These calculated values have been blurred a little, so none is exact.

For reference, the approximate PBE0 acceptor level (0/-1) above Ev for Ca on the Al site paired with Sc on the Al site in AlN is 0.81 eV.
The approximate PBE0 value of the acceptor level (0/-1) above Ev for N on the O site paired with an O vacancy defect in o-HfO₂ (Pca2₁, #29) (remark: a level of N_O–v_O may be missing) is about 4.0 eV.
With the approximate PBE0 functional, the transition level (+5/+3) above Ev for Ti on Hf's site next to interstitial N in monoclinic HfO2 (P21/c) (remark: Ti_Hf–N_i(+5) may not be converged; Ti_Hf–N_i can rearrange into a lower defect) works out to about 0.9 eV.
What does approximate r2SCAN give for the donor level (+1/0) above Ev of a vacancy of Sc next to interstitial H in cubic Sc2O3 (Ia-3) (remark: the host may rearrange around v_Sc–H_i(+1))? about 1.4 eV.
Turning to C on O's site next to La on Zr's site in HfZrO4 (Pc, an ordered alloy), the approximate r2SCAN transition level (-1/-3) above Ev amounts to 2.88 eV.
Checked the approximate r2SCAN transition level (-3/-5) above Ev for a Hf vacancy defect paired with a H interstitial in HfSiO₄ (I4₁/amd, #141) (remark: v_Hf–H_i(-5) may not be converged) and got 5.7 eV.
